Estimated by a model fitted to DFT

| crystal | symmetry | system | method | remark | result |
|---|---|---|---|---|---|
| α-Al2O3 | R-3c | interstitial Cu next to interstitial H | ML-predicted HSE06 | shallow levels aren't counted | transition level above valence band (+4/+3) 0.38 eV |
| m-HfO2 | - | substitutional Sn impurity at the Hf site paired with the Co interstitial (Sn_Hf–Co_i) | estimated HSE06 | - | binding energy (positive if they attract) (Sn_Hf(0) + Co_i(+1) → Sn_Hf–Co_i(+1)) 0.14 eV |
| anatase TiO2 | I41/amd | C on O's site next to interstitial N | estimated HSE06 | - | binding energy (positive if they attract) (C_O(+6) + N_i(+1) → C_O–N_i(+7)) 0.14 eV |
| 3C-SiC | F-43m | substitutional Al impurity at the Si site paired with a substitutional Ge impurity at the Si site (Al_Si–Ge_Si) | estimated HSE06 | - | binding energy (positive if they attract) (Al_Si(0) + Ge_Si(0) → Al_Si–Ge_Si(0)) -0.05 eV |
| tetragonal SrTiO3 | I4/mcm | K on Ti's site next to interstitial O | estimated HSE06 | - | binding energy (positive if they attract) (K_Ti(-3) + O_i(-2) → K_Ti–O_i(-5)) 0.35 eV |
| β-Ga2O3 | - | Pd_i diffusion, charge state 0 | ML-predicted r2SCAN | - | migration barrier 0.34 eV |
| gallium arsenide (GaAs) | - | substitutional Ca impurity at the Ga site paired with a substitutional Cu impurity at the Ga site (Ca_Ga–Cu_Ga) | ML-estimated HSE06 | shallow levels aren't counted | transition level above valence band (-2/-3) 0.9 eV |
| hexagonal La2O3 | - | substitutional Be impurity at the La site paired with a substitutional Si impurity at the O site (Be_La–Si_O) | surrogate HSE06 | shallow levels aren't counted | transition level above valence band (-2/-3) 3.96 eV |
| aluminum nitride (AlN) | - | substitutional Cd impurity at the Al site paired with a substitutional Ti impurity at the Al site (Cd_Al–Ti_Al) | estimated HSE06 | - | binding energy (positive if they attract) (Cd_Al(-1) + Ti_Al(+1) → Cd_Al–Ti_Al(0)) 0.7 eV |
| zinc-blende ZnS | - | interstitial vanadium diffusion, charge state +1 | ML-predicted r2SCAN | - | migration barrier 1.05 eV |
| rhombohedral LaAlO3 | - | S_i diffusion, charge state 0 | ML-r2SCAN | - | migration barrier 1.24 eV |
| cubic diamond (C) | - | Ga on a lattice site paired with Si on a lattice site (Ga_C–Si_C) | surrogate HSE06 | shallow levels aren't counted | transition level above valence band (+1/0) 2.24 eV |
| Si | - | Si self-interstitial paired with the Si self-interstitial (Si_i–Si_i) | ML-estimated HSE06 | - | binding energy (positive if they attract) (Fermi level at the conduction band's bottom) 3.55 eV |
| gallium phosphide (GaP) | - | substitutional Mg impurity at the Ga site paired with a P vacancy defect (Mg_Ga–v_P) | estimated HSE06 | - | binding energy (positive if they attract) (Mg_Ga(-1) + v_P(+1) → Mg_Ga–v_P(0)) 0.99 eV |
| wurtzite GaN | P63mc | Cd on Ga's site next to Zn on Ga's site | ML-estimated HSE06 | shallow levels aren't counted | transition level above valence band (0/-1) 0.43 eV |
| cadmium telluride (CdTe) | - | interstitial vanadium diffusion, charge state 0 | surrogate r2SCAN | - | migration barrier 0.62 eV |
| bulk 2H-MoS2 | - | Si_i diffusion, charge state +4 | ML-predicted HSE06 | - | migration barrier 1.62 eV |
| β-Si3N4 | - | As_i diffusion, charge state +3 | estimated r2SCAN | - | migration barrier 0.3 eV |
| hafnium zirconium oxide (HfZrO4) | Pc | substitutional S impurity at the O site paired with a Zr vacancy defect (S_O–v_Zr), compositionally ordered alloy | surrogate HSE06 | - | binding energy (positive if they attract) (S_O(0) + v_Zr(-4) → S_O–v_Zr(-4)) 1.48 eV |
| c-In2O3 | - | substitutional Y impurity at the In site paired with an In vacancy defect (Y_In–v_In) | surrogate HSE06 | - | binding energy (positive if they attract) (Fermi level at the host's own trapped hole's level) 0.37 eV |
| h-BN | - | substitutional Fe impurity at the B site paired with a substitutional Sc impurity at the B site (Fe_B–Sc_B) | ML-predicted HSE06 | - | binding energy (positive if they attract) (Fe_B(0) + Sc_B(0) → Fe_B–Sc_B(0)) 0.4 eV |
| zinc-blende InP | F-43m | interstitial Cl next to interstitial N | ML-predicted HSE06 | shallow levels aren't counted | transition level above valence band (+2/+1) 0.24 eV |
| quartz (SiO2) | P3_221 | substitutional P impurity at the O site paired with the Li interstitial (P_O–Li_i) | ML-estimated HSE06 | - | binding energy (positive if they attract) (P_O(+2) + Li_i(+1) → P_O–Li_i(+3)) -1.04 eV |
| zinc oxide (ZnO) | - | Cu_i diffusion, charge state +2 | ML-predicted HSE06 | - | migration barrier 0.62 eV |